{"formula": "Bi1 Li1 S3 Sr1", "sg": "P213", "xc": "ML-r2SCAN", "electron band mass [m_0]": 1.13}
{"formula": "FeAu2AlO6", "sg": "C2/c", "xc": "ML-r²SCAN+U", "electron band mass [m_0]": 1.77}